Values estimated by a neural network (not first-principles results).

a Ga4Si(310) slab in I4/m was studied in ML-PBEsol, where its WF equals 4.23 eV.
Within ML-r2SCAN, Na2Ga2Bi2Sb5As in Pm is found to have a rigidity modulus of 13.4 GPa.